{"compound": "tetragonal SrGa3Ge", "space_group": "I4mm, No. 107", "method": "ML-DFT-r2SCAN", "elastic stiffness C13 [GPa]": 35}